Properties predicted by machine learning for known or invented materials (not simulated directly):

crystal & symmetry & functional & estimated band gap [eV] \\
\hline
SnPb$_3$S$_5$ & #140 & ML-HSE06 & 1.55 \\
TaKOSe$_2$ & #129 & ML-HSE06 & 0.68 \\
aluminium niobate & #13 & ML-evGW0 & 5.46 \\
Ti$_2$Bi$_2$O$_5$Te$_2$ & #139 & ML-HSE06 & 0.22 \\